Estimates from a network trained on simulations for real and hypothetical materials (not first-principles results):

crystal, symmetry, system, theory, remark, result
melt-quenched amorphous S₁₂Sb₅₆Se₃₂, -, -, ML-r2SCAN+rVV10, a learned potential made the glass, modulus of elasticity in tension 23.5 GPa
Os (0001) bonded to Ga₂O₃ (0001) (corundum structure), -, -, ML-r2SCAN+rVV10 with HSE06 band edges, -, n-SBH 1.99 eV
ZnCdCu6Te4Se4, P321, -, ML-r2SCAN+rVV10, -, B0 63 GPa
monoclinic IrSiSe, "P2₁/c, no. 14", substitutional O impurity at the Se site, ML-r2SCAN with HSE06 band edges, further charges may be stable, charge-state transition level (0/+) referenced to the VBM 0.13 eV